Machine-learning estimates, not calculations

[ML-r2SCAN+rVV10] SrGa4O7(100) [C2/c]/Mg2SiO4(100) [Pnma] junction: work per unit area to separate the interface into two free surfaces = 1.52 J/m^2
[ML-r2SCAN+rVV10] TaSi2(10-10) [P6422]/Y2BiO2(101) [I4/mmm] junction: work per unit area to separate the interface into two free surfaces = 1.64 J/m^2
[ML-r2SCAN+rVV10] Al(111) [Fm-3m]/RbSmO2(0001) [R-3m] junction (remark: this method failed a lab check: work of separation): work per unit area to separate the interface into two free surfaces = 0.28 J/m^2
[ML-r2SCAN+rVV10] LaB6(111) [Pm-3m]/FeAs2(010) [Pnnm] junction (remark: this method failed a lab check: work of separation): work per unit area to separate the interface into two free surfaces = 1.48 J/m^2
[ML-r2SCAN+rVV10] P4/mmm CoPt(001) on Fd-3m ZrMo2(111): work per unit area to separate the interface into two free surfaces = 5.31 J/m^2
[ML-r2SCAN+rVV10] AuSn(0001) [P63/mmc]/InF3(0001) [R-3c] junction (remark: this method failed a lab check: work of separation): work per unit area to separate the interface into two free surfaces = 0.57 J/m^2
[ML-r2SCAN+rVV10] Nb3B2(100) [P4/mbm]/TiO2(110) [P42/mnm] junction (remark: this method failed a lab check: work of separation): work per unit area to separate the interface into two free surfaces = 2.57 J/m^2
[ML-r2SCAN+rVV10] GeTe(111) [Fm-3m]/CaCrO4(100) [I41/amd] junction: work per unit area to separate the interface into two free surfaces = 0.37 J/m^2